Predictions of a model fitted to DFT for real and hypothetical materials (not calculations):

We ran ML-r2SCAN+rVV10 with HSE06 band edges on Cu(111)/Sr-terminated SrZrO3(010) (orthorhombic perovskite structure) and found that its electron injection barrier is 2.1 eV.
When the FeScIn2O6(01-15) surface (R3) is calculated with an ML model of the study of adsorption in HSE06+D4 (starting from r2SCAN's structures), the HSE06-D4 adsorption energy of CO is -0.8 eV.
We ran ML-r2SCAN on Mn3O4 (P-1) and found that its electron effective mass m* is 2.0 m₀.
We ran ML-r2SCAN+rVV10 on the (100) surface of WO(As2O7) (C2/m) and found that its VBM depth below vacuum is 9.1 eV.
We ran ML-r2SCAN on the (011) surface of Pt2ZnAlGeSi (Pnma) and found that its surface energy per unit area is 1.1 J m-2.
When AgTeGe2O7 (C2) is calculated with ML-r2SCAN, the electron effective mass m* is 2.5 m₀.
When the Tb2AuSb4(112) surface (P-4m2) is calculated with ML-r2SCAN, the surface energy per unit area is 0.7 J m-2.
We ran ML-r2SCAN+rVV10 on Tl2HBr3 (C2/c) and found that its hole mass is 1.0 m₀.
When CaSi2S5 (I-42d) is calculated with ML-r2SCANh, the static k value is 10.
We ran ML-r2SCAN+rVV10 on monolayer WSSe (S side down) on Ag(111) and found that its unrelaxed work of adhesion is 0.6 J m-2.
When the InGaSeS2(010) surface (Cmc2_1) is calculated with ML-r2SCAN+rVV10, the surface energy per unit area is 0.2 J m-2.
We ran ML-r2SCAN on CdAl2Se4 (Fd-3m) (temp. 300 K) and found that its lattice thermal conductivity κl in the absence of isotopic disorder is 5 W m-1 K-1.